Estimated by a model fitted to DFT

- Fm-3m LaH2(111) on P63/mmc ScTe(10-10): surrogate r2SCAN+rVV10 work of separation 0.9 J/m²
- P-62m TaN(10-10) on P63/mmc NiAs(10-10): surrogate r2SCAN+rVV10 work of separation 2.4 J/m²
- P-6m2 TaN(10-10) on P42/mnm TiO2(110): surrogate r2SCAN+rVV10 (remark: this method failed a lab check: work of separation) work of separation 1.2 J/m²
- Pnma BaCu2Se2(101) on Fm-3m LiI(111): surrogate r2SCAN+rVV10 work of separation 0.8 J/m²
- Sn(100) with a ScPd3(111) overlayer: surrogate r2SCAN+rVV10 work of separation 2.4 J/m²
- Sr4As2O(001) with a Gd2Ti2O7(100) overlayer: surrogate r2SCAN+rVV10 work of separation 1.2 J/m²
- TlI(001) with an InGaSb2(112) [zincblende (110)] overlayer: surrogate r2SCAN+rVV10 work of separation 0.5 J/m²
- Pd(001)/rock salt-structured TiC(001): surrogate r2SCAN+rVV10 (remark: this method has passed no lab check, and failed one on pairs that react) work of separation 2.9 J/m²
- V3S(110) with a δ-NbN(100) overlayer: surrogate r2SCAN+rVV10 work of separation 4 J/m²
- LuPd(110) with a Nb2AlC(10-10) overlayer: surrogate r2SCAN+rVV10 work of separation 2.1 J/m²
- Sr2ZnN2(001) with a NiS(11-20) overlayer: surrogate r2SCAN+rVV10 (remark: this method failed a lab check: work of separation) work of separation 1.1 J/m²
- SrV2O6(001) with a Ca2Si(001) overlayer: surrogate r2SCAN+rVV10 work of separation 1.1 J/m²
- CrSb(0001) with a TiSi(001) overlayer: surrogate r2SCAN+rVV10 work of separation 2.5 J/m²
- LiBr(100) with a tetragonal YSi2(001) overlayer: surrogate r2SCAN+rVV10 (remark: this method failed a lab check: work of separation) work of separation 0.4 J/m²
- NdCd(111) with a FePd(101) overlayer: surrogate r2SCAN+rVV10 work of separation 3 J/m²
- Fm-3m NaF(100) on R-3m LaCuO2(11-20): surrogate r2SCAN+rVV10 work of separation 0.5 J/m²
- Ca(001)/lithiophosphate-structured Li3PO4(110): surrogate r2SCAN+rVV10 (remark: this method failed a lab check: a work of adhesion's change between two substrates) work of separation 0.7 J/m²
- Pm-3n Nb3Te(111) on R-3m TlSbTe2(0001): surrogate r2SCAN+rVV10 (remark: this method failed a lab check: work of separation) work of separation 1.6 J/m²
- Ge(100) with an YPt3(100) overlayer: surrogate r2SCAN+rVV10 (remark: this method failed a lab check: work of separation) work of separation 4.2 J/m²
- TaP(103) with a W2C(111) overlayer: surrogate r2SCAN+rVV10 work of separation 3.5 J/m²
- SrS(100) with a Mo3B2(201) overlayer: surrogate r2SCAN+rVV10 (remark: this method failed a lab check: work of separation) work of separation 1.1 J/m²
- MgTiO3(0001) with an AlPO4(0001) overlayer: surrogate r2SCAN+rVV10 work of separation 2.2 J/m²
- Ti5Si3(10-10) with an Y2BiO2(001) overlayer: surrogate r2SCAN+rVV10 work of separation 2.5 J/m²
- F-43m BP(110) on P42/mnm MgF2(110): surrogate r2SCAN+rVV10 work of separation 0.4 J/m²